Machine-learning estimates, not calculations

## BAs, interstitially diffusing Sb in the +1 charge state, zinc-blende
estimated r2SCAN results
migration barrier: 1.72 eV

## LiTaO3 (R3c), Cu atom at an interstitial site carrying total charge 0, rhombohedral
ML-estimated r2SCAN results
kinetic barrier to long-range diffusion: 0.68 eV